Crystal, Space group, Method, Static relative permittivity
CuInZrSe4, Imma, ML-r2SCAN meta-GGA, 36.7
trigonal Ca2Na4SiP4, "P3, no. 143", ML-r²SCAN and r²SCAN+rVV10, 12.4